AlP0.625As0.375/In0.0625Al0.9375P interface on GaAs(110); ML-HSE06 with spin–orbit coupling (remark: this method failed a lab check); hole barrier from the first layer into the second: 0.13 eV
Al0.6875In0.3125As/Ga0.125Al0.875Sb interface on InP(001); ML-HSE06 with spin–orbit coupling (remark: this method failed a lab check); hole barrier from the first layer into the second: -0.82 eV
InP/AlSb0.75As0.25 interface on InAs(001); ML-HSE06 with spin–orbit coupling (remark: this method failed a lab check); hole barrier from the first layer into the second: -0.37 eV
Ga0.0625In0.9375As/In0.25Al0.75As0.25Sb0.75 interface on InP(001); ML-HSE06 with spin–orbit coupling (remark: this method failed a lab check); hole barrier from the first layer into the second: -0.33 eV